| Compound | Symmetry | Method | Bulk modulus B0 [GPa] |
|---|---|---|---|
| Sr2MgUO6 | P21/c | ML-r2SCAN+rVV10 | 124 |
| In₂Mg₃S₆ | P3̄m1, #164 | ML-r²SCAN | 33.6 |
| HfGeSe₄ | P2₁/c, #14 | ML-r2SCAN+rVV10 | 28.1 |
| Sn₇Cu₇Hf₂₁Ge₁₇B₂₁ | P3m1, #156 | ML-r²SCAN | 141 |
| Ag5PTe2S4 | Amm2 | ML-PBEsol | 46.1 |
| Au₃V₈Zr₄Se₂₄ | C2/m, #12 | ML-r2SCAN+rVV10 | 46.2 |
| Sr₃CuTi₄ | Pmmn, #59 | ML-r²SCAN | 32.4 |
| Cu₂Pd₃Y₂ | C2/m, #12 | ML-r²SCAN | 112 |